Learned estimates of DFT results for materials that may not exist.

Formula; Space group; Method; Bulk modulus [GPa]
monoclinic Th(NO3)2(OH)2·2H2O; C2/c, #15; ML-r2SCAN+rVV10; 38.0
orthorhombic PtPdMg2; Cmmm, #65; ML-r2SCAN meta-GGA; 121
Y3ThGa2Al3; P-62m; ML-r2SCAN meta-GGA; 76
tetragonal Ga8Ca9Sr3N16; P4/m, #83; ML-r2SCAN+rVV10; 112
monoclinic Cr3In2O8; C2/m, #12; ML-r2SCAN meta-GGA; 182
rhombohedral Zr4HfMgN6; R-3m, #166; ML-r2SCAN meta-GGA; 243
PdNi6Si; P4/mmm; ML-r2SCAN meta-GGA; 215
La10Si3Sb3; P-62m; ML-r2SCAN meta-GGA; 53
tetragonal PdMnSr3O7; I4mm, #107; ML-r2SCAN+U; 138
hexagonal Sn3Nb2Hf3; P6_3/mcm, #193; ML-r2SCAN meta-GGA; 136
Sc3Au4Si2; C2/m; ML-r2SCAN meta-GGA; 120
hexagonal TlMnS2Br; P6_3/m, #176; ML-r2SCAN+rVV10; 29.4
tetragonal IrZn32Sc16Mg8Y7; P4mm, #99; ML-r2SCAN meta-GGA; 74
monoclinic Zr11C8; P2/m, #10; ML-r2SCAN meta-GGA; 175
triclinic CeCaKBr6; P1, #1; ML-r2SCAN+U+rVV10; 16.9
Hf5Ti5Zn6Cd4Cu10; Fm-3m; ML-r2SCAN meta-GGA; 123
tetragonal WNa5SbS8; I-4, #82; ML-r2SCAN meta-GGA; 20.1
Ca3Sc3Tl6In5Se18; Pmma; ML-r2SCAN+rVV10; 51.7
Sr2EuNbO6; P21/c; ML-r2SCAN meta-GGA; 140
Y4AlSe3; R-3m; ML-r2SCAN+rVV10; 73
monoclinic TlNaK2Cl6; P2_1/c, #14; ML-r2SCAN+rVV10; 22.5
hexagonal AlCr3Hf3Ge2; P-62m, #189; ML-DFT (PBEsol); 156
orthorhombic AlMg2Ge2P5; C222_1, #20; ML-r2SCAN meta-GGA; 74
tetragonal Pb3Na4Se5O15; I4, #79; ML-r2SCAN meta-GGA; 36.6